| Crystal | Symmetry | System | Method | Remark | Result |
|---|---|---|---|---|---|
| KSrCeScO5 | R-3m | P on O's site | ML-HSE06 hybrid DFT | further charges may be stable | transition level above valence band (0/-1) 2.58 eV |
| interface of Cd0.625Zn0.375Se with In0.5Al0.5As0.4375P0.5625, pseudomorphic on Zn0.625Cd0.375Se(001) | - | - | ML-HSE06 + SOC | this method failed a lab check | hole barrier from the first layer into the second -0.33 eV |
| CaIr2Ga5 | Immm | - | ML-r2SCAN meta-GGA | - | plasma frequency 4.66 eV |
| Nb2CuGa3 | R-3m | (01-15)-oriented surface | ML-r²SCAN+rVV10 | - | work function 4.43 eV |
| C13H16O3Si | Cc | europium-for-silicon substitution (Eu_{Si}) | ML-HSE06 hybrid DFT | further charges may be stable | transition level above valence band (0/-1) 2.67 eV |
| SrAgP | C2221 | - | ML-r²SCAN+rVV10 | - | energy of formation -0.83 eV/atom |
| Co3Cr4(PO4)6 | P-1 | (010) surface, from the bulk band edges | ML-HSE06 hybrid DFT | - | ionization energy 7.56 eV |
| Sc2PtGe | Amm2 | - | ML-r2SCAN meta-GGA | - | plasma frequency 3.40 eV |
| Sr2YF7 | P63/mmc | - | ML-r2SCAN meta-GGA | - | static permittivity 10.4 |
| KCdAsSe4 | I-4 | (100)-oriented surface | ML-r2SCAN meta-GGA | - | ionization energy 5.85 eV |
| AgRuF7 | P21/c | neutral vacant silver site (Va_{Ag}), Ag-rich conditions | ML-r²SCAN+rVV10 | - | defect formation energy 3.69 eV |
| Bi2CdGeO6 | Pbcn | Ge migration by the vacancy mechanism, charge: 3, path: the easiest | ML-HSE06 on a learned potential's paths | - | migration barrier 2.02 eV |
| Sr15Ti16GeO48 | Cm | - | ML-HSE06 hybrid DFT | - | energy of formation -3.20 eV/atom |
| ZrMo2 on top of BeTe(001) | - | - | ML-r2SCAN meta-GGA | - | interface energy 0.64 J/m² |
| Nd12MnCu17Sb25 | P-62m | - | ML-r2SCAN meta-GGA | - | plasma frequency 3.18 eV |
| amorphous Fe61Ca36W3 | - | - | ML-r2SCAN meta-GGA | a learned potential made the glass | density 4.31 g/cm³ |